## monoclinic Ga3Co4Sc2C3 in C2/c
ML-r²SCAN results
states at the Fermi level: 0.389 per eV per atom